Estimated by a model fitted to DFT

We ran surrogate HSE06 on Ba on Ga's site next to a vacancy of O in β-Ga2O3 and found that its pair binding energy (Ba_Ga(-1) + v_O(0) → Ba_Ga–v_O(-1)) is 0.79 eV.
We ran ML-predicted HSE06 on a complex of substitutional Mg on the Hf sublattice and a Mn_i interstitial in monoclinic HfO2 and found that its association energy for Mg_Hf(-2) + Mn_i(0) → Mg_Hf–Mn_i(-2) is 0.63 eV.